Crystal  Space group  Theory  Remark  Result
MoPt2Si3/cadmium sulfide (10-10)  -  ML-r2SCAN with HSE06 band edges  this method failed a lab check  EF − Ev at the interface 1.81 eV
TiNb2NiCo2  Fmm2  ML-DFT-r2SCAN  -  cohesive energy Ec including the spin-orbit interaction 5.37 eV atom⁻¹
Sr2Ca6Ir2Ru3RhAu2  R-3m  ML-DFT-r2SCAN  -  DOS at EF with SOC 0.504 per eV per atom
Ag5Sb2  R-3m  ML-DFT-r2SCAN  -  interband ε2 at 5 eV 4.78